Machine-learning estimates, not calculations

With ML-estimated r2SCAN+rVV10, we obtain for Fm-3m Pd(111) on Fm-3m Na2S(111) (remark: this method failed a lab check: work of separation) a work of separation (WoS) of 0.77 J/m².

Calculations on R-3m MoB2(01-12) on P42/mnm ZnF2(100) with ML-estimated r2SCAN+rVV10 (remark: this method failed a lab check: work of separation) yield a work of separation (WoS) of 1.07 J/m².

Calculations on P63/mmc Tc(0001) on P6222 NbGe2(0001) with ML-estimated r2SCAN+rVV10 yield a work of separation (WoS) of 4.24 J/m².

Calculations on tetragonal YSi2(001) on SrCuAs(10-10) with ML-estimated r2SCAN+rVV10 (remark: this method failed a lab check: work of separation) yield a work of separation (WoS) of 1.27 J/m².

Calculations on ZrTe(10-11) on Lu2WO6(001) with ML-estimated r2SCAN+rVV10 (remark: this method failed a lab check: work of separation) yield a work of separation (WoS) of 2.23 J/m².

With ML-estimated r2SCAN+rVV10, we obtain for K(110) on BaF2(110) (fluorite structure) (remark: this method failed a lab check: a work of adhesion's change between two substrates) an interfacial cleavage energy of 0.4 J/m².

With ML-estimated r2SCAN+rVV10, we obtain for Zr5Al3C(10-10) on ZrGe(110) a work of separation (WoS) of 2.88 J/m².

With ML-estimated r2SCAN+rVV10, we obtain for Fm-3m NbN(100) on Fm-3m Rh2P(110) a work of separation (WoS) of 2.52 J/m².

Calculations on NbAu2(11-20) on Y3Ge4(001) with ML-estimated r2SCAN+rVV10 yield a work of separation (WoS) of 2.6 J/m².

Calculations on Ba2ZnN2(101) on GdTaO4(010) with ML-estimated r2SCAN+rVV10 yield a work of separation (WoS) of 0.45 J/m².

Calculations on Ti(0001) in contact with MoB2(10−14) with ML-estimated r2SCAN+rVV10 (remark: this method has passed no lab check, and failed one on pairs that react) yield an interfacial cleavage energy of 5.36 J/m².

Calculations on ThRh3(111) on LaYO3(110) with ML-estimated r2SCAN+rVV10 (remark: this method failed a lab check: work of separation) yield a work of separation (WoS) of 2.04 J/m².

Calculations on Te2O5(001) on BeO(0001)A with ML-estimated r2SCAN+rVV10 yield a work of separation (WoS) of 1.83 J/m².

Calculations on ZnTe(111)B on c-BN(111)B with ML-estimated r2SCAN+rVV10 yield a work of separation (WoS) of 1.2 J/m².

With ML-estimated r2SCAN+rVV10, we obtain for β-W(110) on YAlO3(100) (remark: this method failed a lab check: work of separation) a work of separation (WoS) of 2.58 J/m².

Calculations on Hf2N2S(0001) on Ca3BN3(110) with ML-estimated r2SCAN+rVV10 yield a work of separation (WoS) of 1.47 J/m².